1. triclinic C9H10NO12Tb [P-1]: ML-r2SCAN+rVV10 (remark: 4f levels left out) predicted E_g 3.17 eV
2. amorphous Zr30Te62S8: ML-DFT-r2SCAN (remark: a learned potential made the glass) static dielectric constant ε_0 22.9
3. NbIBr2Cl [Immm], (011) surface: ML-r2SCAN+rVV10 surface energy γ 0.14 J m-2
4. Sc2CuGe2 [C2/m]: ML-DFT-r2SCAN E_f -0.72 eV per atom